Estimates, from a fitted model

Columns: ML-estimated hardness H [GPa]; ML-estimated Debye temperature [K]; ML-estimated formation enthalpy [eV/atom]; ML-estimated thermal conductivity λ [W/(m K)]; ML-estimated fusion temperature [kelvins]
YCo3SiPd: 9.4 390 -0.53 17.0 1578
Sr3Fe3NbSn2O14: 6.5 380 -2.42 1.93 1696
Tl2SnO3: 2.15 180 -1.25 1.88 1008
La2PRh6 [Fm-3m, cubic]: 4.96 240 -0.78 13.6 1855
Hf2CO: 17.2 430 -2.05 35.2 3202
RhI2: 1.42 140 -0.30 4.99 853
Zr6Sn5 [Ibam, orthorhombic]: 5.7 320 -0.74 8.2 2095
Al2Ru2O7 [Fd-3m]: 19.0 660 -2.17 8.3 1817
CsMg2Cl5: 0.85 210 -2.27 1.01 826
TlBi3Pb2F14: 1.41 210 -2.30 0.54 842
AuOF: 3.28 230 -0.51 5.4 836
AlCr2N: 6.0 610 -0.53 11.6 1820
Bi0.72Sb1.28Pt: 5.7 240 -0.48 3.83 1300
Ca0.931Sc1.961Lu0.1Al0.008: 1.20 280 -0.06 10.8 1213
PPt: 8.5 270 -0.57 19.7 1382
GaFeNi: 3.89 340 -0.29 15.1 1226
Ti2O0.1C0.9S: 7.9 730 -1.41 24.2 2622
B6Ge [R-3m, rhombohedral]: 23.1 700 0.18 35.2 1640
ErFeSi4 [Pbam]: 9.8 530 -0.48 6.5 1494
Cu0.92Ni0.08: 3.73 350 0.00 196 1249
MnV3NiGePd: 7.2 380 -0.33 3.43 1432
Ba2ZnP2: 3.05 240 -1.05 1.28 1516
Ca0.931Mg2.011Pd0.05Al0.008: 2.12 350 -0.15 40.1 947
TeSiRh: 8.0 380 -0.53 9.2 1491